crystal  space group  functional  result
BaGeN₂  Pbca  ML-r²SCAN  specific isochoric heat capacity cv at T = 298 K 0.326 J/g·K
Sr9V3Bi2O22  P63/m  ML-r²SCAN  predicted smallest direct gap 0.87 eV
Cu₃CaSi₂  C2/m  ML-r²SCAN  interband ε2 at 5 eV 7.32
Ba27MgIr17  P1  ML-r²SCAN  magnitude of the spin polarisation P at the Fermi energy 8.8 %